# Approximate values from a learned model for materials that may not exist (not first-principles results)

ML-r2SCAN meta-GGA gives KBe2F5 (C2) an electron polaron effective mass of 2.10 m0.

ML-r2SCAN meta-GGA predicts that Bi4In2S3O18 (C2/c) has an electron polaron effective mass of 3.06 m0.

ML-r2SCAN meta-GGA predicts that Hg3Ga4O9 (P-1) has an electron polaron effective mass of 0.380 m0.

ML-r2SCAN meta-GGA gives Rb3TlAt4 (R-3m) an electron polaron effective mass of 0.74 m0.

ML-r2SCAN meta-GGA predicts that BaGa2GeSe6 (P1) has an electron polaron effective mass of 1.89 m0.

ML-r2SCAN meta-GGA gives CdMg2S3 (Fdd2) an electron polaron effective mass of 0.299 m0.

ML-r2SCAN meta-GGA gives Li4SO4Te (P213) an electron polaron effective mass of 2.59 m0.

ML-r2SCAN meta-GGA predicts that B12SbAs7P4 (P63/mmc) has an electron polaron effective mass of 0.345 m0.

ML-r2SCAN+rVV10 and r2SCAN predicts that ZnB2Te3S (P1) has an electron polaron effective mass of 0.382 m0.

ML-r2SCAN meta-GGA gives VBe3Se4 (P-43m) an electron polaron effective mass of 1.02 m0.

ML-r2SCAN meta-GGA predicts that HfNiO3 (R-3c) has an electron polaron effective mass of 6.7 m0.

ML-r2SCAN meta-GGA gives Sc5CuS8 (F-43m) an electron polaron effective mass of 0.76 m0.

ML-r2SCAN meta-GGA predicts that Ca3SeO6 (P21/c) has an electron polaron effective mass of 1.47 m0.

ML-r2SCAN meta-GGA gives CuMg2Se3 (Fdd2) an electron polaron effective mass of 0.96 m0.

ML-r2SCAN+rVV10 and r2SCAN predicts that SrGa2P2 (R-3m) has an electron polaron effective mass of 0.338 m0.

ML-r2SCAN+rVV10 and r2SCAN gives Zn2HgMgSe4 (I-42m) an electron polaron effective mass of 0.140 m0.

ML-r2SCAN meta-GGA predicts that Sc2PoW6Se9S5 (Cm) has an electron polaron effective mass of 0.83 m0.

ML-r2SCAN meta-GGA predicts that SnNa6O5 (I4mm) has an electron polaron effective mass of 0.62 m0.

ML-r2SCAN+rVV10 and r2SCAN predicts that Al6Fe4CuTe4Au (I-4) has an electron polaron effective mass of 0.93 m0.

ML-r2SCAN+rVV10 and r2SCAN gives SnCs4Te2Se2 (P-421c) an electron polaron effective mass of 0.75 m0.

ML-r2SCAN meta-GGA gives LaBa2O3Br (P4/nmm) an electron polaron effective mass of 1.48 m0.

ML-r2SCAN meta-GGA predicts that SnTiSr2O6 (C2/m) has an electron polaron effective mass of 1.78 m0.

ML-r2SCAN meta-GGA predicts that Cu3Zn2Si3O11 (I4mm) has an electron polaron effective mass of 7.4 m0.

ML-r2SCAN meta-GGA gives LaAuO (R-3m) an electron polaron effective mass of 0.85 m0.